Crystal	Symmetry	Case	Theory	Remark	Result
amorphous 74.2ZrO<sub>2</sub>·15.7Y<sub>2</sub>O<sub>3</sub>·10.1Nb<sub>2</sub>O<sub>5</sub>	-	-	ML-r2SCAN meta-GGA	a learned potential made the glass	static dielectric constant ε<sub>0</sub> 23.0
Ba<sub>4</sub>HfO<sub>10</sub>Ti<sub>2</sub>	Cmce	T = 300 K	ML-r2SCAN meta-GGA	-	lattice thermal conductivity κ<sub>pure</sub> of isotopically pure material 1.67 W m⁻¹ K⁻¹
BiHfSb	Fddd	-	ML-r2SCAN meta-GGA	-	ΔH<sub>f</sub> -0.32 eV/atom
La<sub>2</sub>Te<sub>3</sub>	R-3m	(0001) face	ML-r2SCAN meta-GGA	-	valence band maximum below the vacuum level 6.40 eV
amorphous Sb35Ga16In20Se29	-	-	ML-r2SCAN+rVV10	a learned potential made the glass	volumetric mass density 5.76 g/cm3
Sr8IrAu2N	Cmmm	-	ML-r2SCAN meta-GGA	-	plasma frequency 2.04 eV
Si (111)/VP interface, with Te segregated at the interface	-	-	ML-r2SCAN with HSE06 band edges	this method failed a lab check	φ<sub>Bn</sub> 0.33 eV
BaPtZn	P6<sub>3</sub>/mmc	-	ML-r2SCAN+rVV10	-	K<sub>0</sub> 61 GPa